These calculated values have been blurred a little, so none is exact.

At the approximate r2SCAN+rVV10 level, the unrelaxed work of separation W_sep for ML α-In2Se3 (octahedral In down) contacted by Ti (10-11) (remark: the sheet didn't stay whole) is about 6.0 J m-2.
Entry for Cl_{i} migration in α-quartz germanium(IV) oxide (q=-1): approximate HSE migration energy (Em) parallel to [0 0 1] = 0.03 eV.
Result for MoTeS/MoxW1−xS2 (x = 0.75) bilayer (remark: this method failed a lab check: barrier for holes), approximate r2SCAN+rVV10 with HSE06 band edges level, valence band discontinuity ΔEv (positive if higher in Mo0.75W0.25S2): 0.21 eV.
Density functional theory with approximate r²SCAN puts the lowest obtained energy ΔE_min at 3.73 Å defect spacing and charge 0, measured from the closest-pair configuration for the sulfur-calcium pair (S_{N}–Ca_{Ga}) in alpha-gallium mononitride at -0.2 eV.
Within the approximate r²SCAN approximation, the interfacial segregation energy relative to bulk GaAs for scandium substituted for aluminum or gallium at the interface between Al0.25Ga0.75As and the GaAs(001) substrate (1.56×10¹⁴ per cm²) takes the value about -0.09 eV.
The table lists the approximate r²SCAN metastable (+5/+4) charge transition level above the VBM for the antimony-nitrogen pair (Sb_{Sn}–N_{O}) in rutile tin(IV) oxide as -0.25 eV.
The entry for the germanium-carbon pair (Ge_{Si}–C_{Si}) in β-trisilicon tetranitride (P63/m) records the approximate HSE pairing energy for neutral defects (positive means attraction) as about 0.3 eV.
At the approximate r2SCAN with HSE06 band edges level, the hole Schottky barrier for Pb/CdZnTe2 (001) (remark: this method failed a lab check: a barrier's change between two contacts on one III–V crystal; this method failed a lab check: a barrier's change between two nitrides or other such compounds on Si or Ge) is about 0.56 eV.
At the approximate r²SCAN level, the diffusion barrier in the (2 0 1) plane (upper limit) for Cr migration by the interstitial mechanism in Al2O3 (C2/m, θ-phase, charge 0, unpaired electrons: 4) is about 2.4 eV.
For the interfacial segregation energy relative to bulk In0.25Ga0.75N for the copper interstitial at the interface between In0.25Ga0.75N and the GaN(0001) substrate (2.85×10¹⁴ per cm²), the approximate HSE value is about 0.1 eV.
In the case of migration of the Ag_{Ti}–Va_{Ti} pair in hcp titanium, the impurity-vacancy binding energy (positive for attraction) from approximate r²SCAN is 0.1 eV.
Going by approximate HSE, the pairing energy for neutral defects (positive means attraction) for the lanthanum-carbon pair (La_{Hf}–C_{O}) in baddeleyite-type hafnium(IV) oxide should be about 3.1 eV.
For the niobium-gallium pair (Nb_{Zr}–Ga_{Zr}) in baddeleyite (zirconium(IV) oxide) (remark: the host may rearrange around Ga_Zr–Nb_Zr(+2)), approximate PBE0 gives the (+2/+1) charge transition level above the VBM as 1.0 eV.
